Estimates for ideal, clean interfaces

At the ML-estimated r²SCAN+rVV10 level, I-42m V3S(100) on P4/nmm BaZrN2(001) (remark: this method failed a lab check: work of separation) shows a work of separation W_sep of 1.79 J/m^2. According to ML-estimated r²SCAN+rVV10, Cmce BaSiN2(010) on Pa-3 SrN2O6(110) has a work of separation W_sep of 0.54 J/m^2. At the ML-estimated r²SCAN+rVV10 level, a film of HoTl(111) [Pm-3m] on Cu3Au(100) [Pm-3m] shows a work of separation W_sep of 2.69 J/m^2. At the ML-estimated r²SCAN+rVV10 level, a film of SrGa4(112) [I4/mmm] on ZrNi3(0001) [P6_3/mmc] shows a work of separation W_sep of 2.62 J/m^2. According to ML-estimated r²SCAN+rVV10, a film of ZrRh3(111) [Pm-3m] on SrCl2(111) [Fm-3m] (remark: this method failed a lab check: work of separation) has a work of separation W_sep of 0.77 J/m^2. According to ML-estimated r²SCAN+rVV10, a film of TiW(110) [Fd-3m] [bcc (110)] on Ho(0001) [P6_3/mmc] has a work of separation W_sep of 3.31 J/m^2. According to ML-estimated r²SCAN+rVV10, a film of Hf2Te(001) [C2/m] on ScSb(100) [Fm-3m] has a work of separation W_sep of 0.91 J/m^2. According to ML-estimated r²SCAN+rVV10, a film of LiGa(111) [Fd-3m] on ZrO2(111) [Fm-3m] (remark: this method failed a lab check: work of separation) has a work of separation W_sep of 0.78 J/m^2. At the ML-estimated r²SCAN+rVV10 level, Ti-terminated CaTiO3(010) with an Os(0001) overlayer (remark: this method failed a lab check: a work of adhesion's change between two substrates) shows a work of separation W_sep of 1.67 J/m^2. According to ML-estimated r²SCAN+rVV10, a film of AgI(110) [F-43m] on RbGeI3(110) [Pm-3m] has a work of separation W_sep of 0.2 J/m^2. At the ML-estimated r²SCAN+rVV10 level, a film of TaN(10-10) [P-6m2] on VTc(111) [Pm-3m] shows a work of separation W_sep of 3.24 J/m^2. According to ML-estimated r²SCAN+rVV10, Im-3m Fe(110) on I-42d CdGeAs2(110) (remark: this method failed a lab check: work of separation) has a work of separation W_sep of 2.46 J/m^2. According to ML-estimated r²SCAN+rVV10, a film of Al(100) [Fm-3m] on Co(100) [Fm-3m] has a work of separation W_sep of 4.32 J/m^2. According to ML-estimated r²SCAN+rVV10, a film of LiPd(0001) [P-6m2] on RbYS2(0001) [R-3m] (remark: this method failed a lab check: work of separation) has a work of separation W_sep of 0.38 J/m^2. At the ML-estimated r²SCAN+rVV10 level, Fm-3m Ca(100) on P63/mmc Zn(0001) shows a work of separation W_sep of 1.51 J/m^2. At the ML-estimated r²SCAN+rVV10 level, a film of Zr5Si3(0001) [P6_3/mcm] on La(0001) [P6_3/mmc] shows a work of separation W_sep of 2.52 J/m^2. According to ML-estimated r²SCAN+rVV10, a film of Zr2Ni(211) [I4/mcm] on NbSb2(001) [C2/m] has a work of separation W_sep of 3.19 J/m^2. At the ML-estimated r²SCAN+rVV10 level, a film of ZrSi(111) [Cmcm] on TiC(100) [Fm-3m] shows a work of separation W_sep of 2.13 J/m^2. At the ML-estimated r²SCAN+rVV10 level, a film of TeO2(110) [P4_12_12] on Zn2V2O7(110) [C2/m] shows a work of separation W_sep of 0.76 J/m^2. At the ML-estimated r²SCAN+rVV10 level, a film of NdMg2(100) [Fd-3m] on Ti2C(100) [Fd-3m] shows a work of separation W_sep of 2.33 J/m^2. At the ML-estimated r²SCAN+rVV10 level, a film of Bi(01-15) [R-3m] on NiF2(100) [P4_2/mnm] (remark: this method failed a lab check: work of separation) shows a work of separation W_sep of 0.36 J/m^2. According to ML-estimated r²SCAN+rVV10, a film of ScB12(110) [Fm-3m] on PtCoO2(0001) [R-3m] has a work of separation W_sep of 5.8 J/m^2. According to ML-estimated r²SCAN+rVV10, Pm-3m Ti3AlN(111) on P42/mnm TaO2(100) has a work of separation W_sep of 3.66 J/m^2. According to ML-estimated r²SCAN+rVV10, Pm-3m TbHg(100) on Pm-3m TmIn3(100) has a work of separation W_sep of 2.38 J/m^2.